Machine-learning estimates, not calculations

A boron–lutetium defect pair (B(N)–Lu(B)) in h-boron nitride was studied in ML-predicted HSE06, where its binding energy Eb (energy released on pairing) for (B(N)–Lu(B))^{-1} formed from B(N)^{-1} + Lu(B)^{0} equals 1.02 eV.
Within estimated HSE06, a chlorine–nitrogen defect pair (Cl(N)–N(i)) in hexagonal gallium(III) nitride is found to have a binding energy Eb (energy released on pairing) for (Cl(N)–N(i))^{+1} formed from Cl(N)^{+2} + N(i)^{-1} of 1.62 eV.
Within ML-estimated HSE06, a tellurium–copper defect pair (Te(O)–Cu(i)) in quartz (silicon dioxide) (P3221) is found to have a binding energy Eb (energy released on pairing) for (Te(O)–Cu(i))^{+1} formed from Te(O)^{0} + Cu(i)^{+1} of 0.77 eV.
A calcium–hafnium defect pair (Ca(Ga)–Hf(In)) in indium gallium zinc oxide (P2/m) (ordered alloy phase) was studied in estimated HSE06, where its binding energy Eb (energy released on pairing) for neutral defects equals 2.91 eV.